These calculated values have been blurred a little, so none is exact

bixbyite In2O3 [Ia-3], substitutional N on the O site next to one Si atom in place of a host In atom / approximate HSE06 (remark: the host may rearrange around N_O–Si_In(+2)) / +2/0 level, VBM-referenced 2.25 eV
wurtzite AlN, Hf on Al's site next to Hf on Al's site / approximate HSE06 / transition level above valence band (+2/+1) 3.56 eV
wurtzite GaN, B-on-Ga substitution next to B substituting for Ga / approximate HSE06 / position of the +1/0 level above the VBM 0.94 eV
4H-SiC, complex of Be substituting for Si and Be replacing a Si atom / approximate HSE06 (remark: Be_Si–Be_Si can rearrange into a lower defect) / ε(-1/-2) referenced to the valence band edge 1.24 eV
monoclinic ZrO2, substitutional Ga on the Zr site and the Al-on-Zr substitution on neighbouring sites / approximate HSE06 (remark: the host may rearrange around Al_Zr–Ga_Zr(+2); the host may rearrange around Al_Zr–Ga_Zr(+1)) / transition level above valence band (+2/+1) 0.42 eV
monoclinic HfO2, vacant Hf site / approximate HSE06 (remark: the host may rearrange around v_Hf(-1); v_Hf(-4) may not be converged) / transition level above valence band (-1/-4) 2.05 eV